Predictions of a model fitted to DFT for materials that may not exist:

When Sr0.5Ca0.5SnO3/SrZr0.25Hf0.75O3 on BaSn0.75Ge0.25O3(001) is calculated with an ML model of a dielectric-dependent hybrid+SOC (remark: this method failed a lab check), the band offset CBM(SrZr0.25Hf0.75O3) − CBM(Sr0.5Ca0.5SnO3) is 2.02 eV.
We ran ML-r2SCAN+rVV10 on Rh2(STl4)F (C2) and found that its bulk modulus is 45.1 GPa.
We ran ML-r2SCAN meta-GGA on an amorphous SiO2–HfO2 dielectric stack whose scandium oxide interlayer contains 10.9×10¹⁴ cations per square centimetre (remark: a learned potential made the glass; this method failed a lab check; the HfO2 is largely crystalline) and found that its V_t shift is -0.118 V.
When Ca3VBi4 (Pm-3m) is calculated with ML-r2SCAN+rVV10, the shear elastic modulus is 20.6 GPa.